Values estimated by a neural network (not calculations).

crystal  theory  remark  formation energy [eV/atom]
amorphous Hf44Mg40Te16 oxide  ML-r2SCAN+rVV10  a learned potential made the glass  -3.02
amorphous Hf0.67W0.33O0.74N1.06  ML-r2SCAN+rVV10  a learned potential made the glass  -2.08
amorphous Bi2O3-doped BaO (14.9 mol% Bi2O3)  ML-r2SCAN+rVV10  a learned potential made the glass  -2.37
amorphous La2O3-Li2O-TiO2-SiO2 (22 mol% Li2O, 9.2 mol% TiO2 and 7.3 mol% SiO2, balance La2O3)  ML-r2SCAN+rVV10  a learned potential made the glass  -3.42
amorphous Ge41S24Te21As14  ML-r2SCAN+rVV10  a learned potential made the glass  -0.03
amorphous Fe85P7W8  ML-r2SCAN meta-GGA  a learned potential made the glass  0.11
amorphous Al2O3-SiO2-Y2O3 (18.2 mol% SiO2 and 7.3 mol% Y2O3, balance Al2O3)  ML-r2SCAN+rVV10  a learned potential made the glass  -3.26
amorphous Al2O3-Lu2O3-CaO (31.5 mol% Al2O3 and 29.8 mol% Lu2O3, balance CaO)  ML-r2SCAN+rVV10  a learned potential made the glass  -3.44
amorphous TiO2-Ta2O5-ZrO2-Nb2O5 (17.6 mol% ZrO2, 11.8 mol% Ta2O5 and 5.9 mol% Nb2O5, balance TiO2)  ML-r2SCAN+rVV10  a learned potential made the glass  -3.25
amorphous In2O3-Ga2O3-ZnO-GeO2 (17.1 mol% ZnO, 14.5 mol% Ga2O3 and 12 mol% GeO2, balance In2O3)  ML-r2SCAN+rVV10  a learned potential made the glass  -1.80
amorphous Ta47Al33Zr12Bi8 oxide  ML-r2SCAN+rVV10  a learned potential made the glass  -3.06
amorphous In56As24Sr20  ML-r2SCAN+rVV10  a learned potential made the glass  -0.35
amorphous As49Te37Si14  ML-r2SCAN+rVV10  a learned potential made the glass  0.08
amorphous Si75Al20P5 oxide  ML-r2SCAN+rVV10  a learned potential made the glass  -2.95
amorphous Se47Te41Sn12  ML-r2SCAN+rVV10  a learned potential made the glass  -0.01
amorphous SnO2-GeO2 (50 mol% GeO2, balance SnO2)  ML-r2SCAN+rVV10  a learned potential made the glass  -1.68
amorphous In2O3-SrO-Al2O3 (30.5 mol% SrO and 11 mol% Al2O3, balance In2O3)  ML-r2SCAN+rVV10  a learned potential made the glass  -2.19
amorphous Si0.94H0.06 (ρ = 2.321 g/cm³)  ML-r2SCAN+rVV10  a learned potential made the glass  0.27
amorphous Ta42Al30Hf28 oxide  ML-r2SCAN+rVV10  a learned potential made the glass  -3.26
amorphous SnO2-Ga2O3-SiO2-HfO2 (17 mol% Ga2O3, 8.2 mol% SiO2 and 5.8 mol% HfO2, balance SnO2)  ML-r2SCAN+rVV10  a learned potential made the glass  -1.98
amorphous Ta2O5-Bi2O3 (37 mol% Bi2O3, balance Ta2O5)  ML-r2SCAN+rVV10  a learned potential made the glass  -2.55
amorphous Hf73W27 at 2.604 g/cm³  ML-r2SCAN+rVV10  a learned potential made the glass  0.36
amorphous Co61Y17Si22  ML-r2SCAN meta-GGA  a learned potential made the glass  -0.23
amorphous Fe86Y14 oxide  ML-r2SCAN+rVV10  a learned potential made the glass  -2.32